Estimates from a network trained on simulations (not simulated directly)

formula  space group  method  magnetic moment [μB per atom]
Pd2CdPb  Fm-3m  ML-r2SCAN meta-GGA  0.000
LiSr3MnMo3O16  P-4  ML-r2SCAN+rVV10  0.001
cubic KMn2(AsO4)3  No. 198  ML-r2SCAN+U  0.040
orthorhombic Sc6CoTi5  No. 65  ML-r2SCAN meta-GGA  0.001
rhombohedral GaF3  No. 167  ML-optB86b-vdW  0.000
cubic Na2IrO3(SeO3)  No. 198  ML-HSE06 hybrid DFT  0.001
monoclinic ThSiC2  No. 14  ML-r2SCAN meta-GGA  0.000
tetragonal Cu3Ir2RuSe4O8  No. 109  ML-r2SCAN meta-GGA  0.002
triclinic C15H14O5S  No. 2  ML-r2SCAN+rVV10  0.000
hexagonal Si5CuGe3  No. 193  ML-r2SCAN meta-GGA  0.000
orthorhombic CoP3O9  No. 56  ML-r2SCAN+U  0.001
triclinic YSc4Mo3NbO16  No. 2  ML-r2SCAN meta-GGA  0.008